Estimates, from a fitted model

Columns: ML-estimated Debye temperature [K]; ML-estimated Young's modulus [GPa]
FeBi$_3$Ir, 143, 64
SrRhBi$_2$, 172, 62
Re$_7$P$_3$, 395, 376
Ag7Sb3Se8S2, 149, 29.2
CuPbRh2, 250, 143
MnCo$_5$As, 394, 195
Fe(BiS$_2$)$_2$, 209, 49.7
P$_2$PtAu [P6$_3$/mmc, hexagonal], 239, 115
Co3O7, 413, 100
Tb5(SiGa)2, 299, 122
ZrAs$_{1.25}$Bi$_{0.15}$Se$_{0.5}$, 331, 145
LaCo$_{10}$Au$_2$, 314, 165
Fe$_{1.5}$Rh$_{0.5}$, 373, 169
Ga$_2$SiO$_5$ [Pnnm, orthorhombic], 609, 194
AuSe$_{1.38}$Te$_{0.62}$, 164, 45.2
ErPtTl, 181, 93
La$_3$(Si$_3$Os$_4$)$_2$, 324, 227
As12CeCo4, 405, 202
Ba3Cr2(GeO4)3, 392, 114
BaNiFeSb2, 222, 74
La$_{2.7}$Nd$_{0.3}$Ni$_{1.89}$Sn$_7$, 248, 93
CeCrSi3, 370, 178
AlFe$_{0.98}$Co$_{0.02}$, 571, 218
Bi$_2$Au, 140, 56